Learned estimates of DFT results for materials that may not exist:

When a Li dopant on a Mg site in Ag$_{2}$MgS$_{4}$Si (space group Pc) is calculated with ML-r2SCAN with HSE06 band edges (remark: further charges may be stable), the (0/−) defect level above the top of the valence band is 0.45 eV.

When a Zr dopant on a La site in Bi$_{3}$LaMg$_{3}$ (space group R-3) is calculated with ML-DD-RSH-CAM (remark: further charges may be stable), the (0/−) defect level above the top of the valence band is 0.90 eV.

When an As dopant on a Te site in InTe (space group R-3m) is calculated with ML-r2SCAN+rVV10 with HSE06 band edges (remark: further charges may be stable), the (0/−) defect level above the top of the valence band is 0.01 eV.

We ran ML-HSE06 on Cd on S's site in MgCd7S8 (space group F-43m) (remark: further charges may be stable) and found that its (0/−) defect level above the top of the valence band is 2.65 eV.

When a Ni dopant on a Ca site in CaCsN (space group P2$_{1}$/c) is calculated with ML-r2SCAN with HSE06 band edges (remark: further charges may be stable), the (0/−) defect level above the top of the valence band is 1.45 eV.

When interstitial H in Cu$_{2}$O$_{2}$Sr (space group I4$_{1}$/amd) is calculated with ML-r2SCAN with HSE06 band edges (remark: further charges may be stable), the (0/−) defect level above the top of the valence band is 2.12 eV.

When a Sb dopant on a Ge site in AsGe$_{2}$Mg$_{2}$P$_{3}$ (space group C2) is calculated with ML-r2SCAN with HSE06 band edges (remark: further charges may be stable), the (0/−) defect level above the top of the valence band is 1.79 eV.

When N on S's site in SbPS4 (space group P-1) is calculated with ML-r2SCAN+rVV10 with HSE06 band edges (remark: further charges may be stable), the (0/−) defect level above the top of the valence band is 0.52 eV.

We ran ML-r2SCAN+rVV10 with HSE06 band edges on a P vacancy in PSe$_{7}$SnY$_{3}$ (space group P6$_{3}$) (remark: further charges may be stable) and found that its (0/−) defect level above the top of the valence band is 0.65 eV.

We ran ML-r2SCAN with HSE06 band edges on In on the S site in In$_{3}$NaS$_{5}$ (space group Pbam) (remark: further charges may be stable) and found that its (0/−) defect level above the top of the valence band is 1.96 eV.

When a S dopant on a F site in AuFO (space group R-3) is calculated with ML-r2SCAN with HSE06 band edges (remark: further charges may be stable), the (0/−) defect level above the top of the valence band is 2.94 eV.

When a Mg dopant on an In site in Ca$_{3}$In$_{2}$P$_{4}$ (space group C2/c) is calculated with ML-r2SCAN+rVV10 with HSE06 band edges (remark: further charges may be stable), the (0/−) defect level above the top of the valence band is 0.00 eV.

We ran ML-r2SCAN with HSE06 band edges on a Zr substitutional on Er (ZrEr) in xenotime ErPO4 (remark: further charges may be stable; 4f levels left out) and found that its (0/−) defect level above the top of the valence band is 7.61 eV.

We ran ML-r2SCAN with HSE06 band edges on a N dopant on an O site in rhombohedral Ba$_{2}$BiO$_{6}$Sb (remark: further charges may be stable) and found that its (0/−) defect level above the top of the valence band is 0.67 eV.

We ran ML-HSE06 on a Ti dopant on an Al site in AgAlCd$_{2}$Te$_{4}$ (space group I-42m) (remark: further charges may be stable) and found that its (0/−) defect level above the top of the valence band is 1.40 eV.

We ran ML-r2SCAN+rVV10 with HSE06 band edges on a Mg dopant on a Ga site in AlGaInSb$_{3}$ (space group Imm2) (remark: further charges may be stable) and found that its (0/−) defect level above the top of the valence band is 0.01 eV.